Estimates, from a fitted model

For each compound: ML-estimated average volume per atom [Å³ per atom]; ML-estimated formation enthalpy [eV/at.]; ML-estimated elastic modulus E [gigapascals]
Y2InI7 41.5 -1.4 19
Ga2Li2SnS6 (Cc) 21.8 -1.0 48
KHgSbSe3 29.6 -0.56 27
CsFeCoF5 15.81 -2.6 56
K2O15V6 (C2/m) 13.70 -2.4 69
MoTiZr 18.53 -0.12 110
ErMg3Mn4O12 9.80 -2.6 250
Ag3NbS4 (P-43m, no. 215) 25.4 -0.53 30
Y1.6Cr0.4MnCoO6 11.10 -2.7 190
Ba4ZrTi2O10 14.98 -3.4 160
NdMoF6 16.95 -3.4 64
MnAlC5Cl2O5 18.43 -1.2 27
Pr2TmBrO4 17.65 -3.6 100
AlCa2Er4LiO10 12.31 -3.6 180
K2SnI6 41.7 -1.0 12
Cr2SbS2 18.24 -0.67 100
Al2Mo2SO10 14.55 -2.3 70
KZnP3O9 14.37 -2.4 59
BaCa(RuO3)2 12.44 -2.1 160
CoBC2N3Br5 22.6 -0.19 18
Sr2La2Cu5BrO10 14.30 -2.1 110
Cu0.55Li0.4Ga0.98Ni0.02Te2 27.9 -0.49 47
Cs3FeW4O15 16.18 -2.2 68
NdRb5Cu2C12O24 (Pn-3) 14.68 -1.6 37
Sr3Bi2P4O16 13.55 -2.6 90
NaNdV4O12 13.98 -2.6 75
SrVAs2O8 (P21/c, no. 14) 13.36 -2.1 100
SrH4GeO2F6 10.82 -2.3 51
La4YFeCo2O11 13.03 -3.0 160
Mn1.8Ag0.2PHO3F2 12.14 -2.2 66
GdTa6Sn4 (R-3m, no. 166) 20.3 -0.28 180
Rb3NaI2O6F2 18.98 -1.5 36